We used a machine-learned model to estimate what the named method would give for every value below; these are not calculations or measurements. Some random noise has been added.

The estimated r2SCAN+rVV10 prediction for the work of separation of the Mo(110)/NbB(111) (CrB structure) stack with F at a dose of 8.7e14 cm^-2 between the layers (remark: this method has passed no lab check, and failed one on pairs that react) is 1.31 J/m².
The short answer is that the estimated r2SCAN relaxed work of separation for the NiAl(110)/Sc-ended aluminium diboride-type ScB2(11-21) boundary decorated with 4.8 atoms/nm² of C (remark: not checked against measurements) is about 2.3 J/m².
In the case of the Ta(110)-on-AlF3(01-12) (rhombohedral trifluoride structure) interface carrying H at 8.3 atoms per nm² (remark: not checked against measurements), the impurity-modified work of separation from estimated r2SCAN is about 0.46 J/m².
For a layer of Ru(0001) on a substrate of Al2SiO5(001) (andalusite structure) with S at 7.4 atoms per nm² sandwiched between them (remark: not checked against measurements), we find the estimated r2SCAN relaxed work of separation (impurity left on the energetically preferred surface) to be 0.1 J/m².
For the relaxed adhesion energy (work per area to split the interface, minimized over which surface keeps the impurity) for Pb(001) on rock salt-type TaN(110) with 12.9 F atoms per square nanometre trapped beneath the film (remark: not checked against measurements), the estimated r2SCAN value is 0.09 J/m2.
Using estimated r2SCAN, we find that the interfacial work of separation (both surfaces relaxed, impurity retained by the one that binds it more strongly) for a film of Pd(111) on PtCoO2(11-20) (delafossite structure) with B at 1/4 monolayer coverage at the interface (remark: not checked against measurements) is about 2.45 J/m2.
This section concerns Ir(001)/IrO2(101) (rutile structure) with S at an areal density of 12.2 nm^-2 between film and substrate (remark: not checked against measurements), whose work of separation (relaxed separated slabs minus the joined interface, per unit area, with the impurity on its preferred side) in estimated r2SCAN is 0.36 J/m².
The relaxed work of adhesion obtained with estimated r2SCAN+rVV10 for Ag(001) on HfC(001) (rock salt structure) with 2.8e14 N atoms per square centimetre between them (remark: this method has passed no lab check, and failed one on pairs that react) is about 1.45 J/m2.
Density functional theory with estimated r2SCAN puts the relaxed separation work (lower of the values for leaving the impurity on the film or on the substrate) for Pd(111) in contact with MoB2(10-14) (rhombohedral MoB2 structure) across an interface containing 0.62 ML of B (remark: not checked against measurements) at 2.41 J/m².
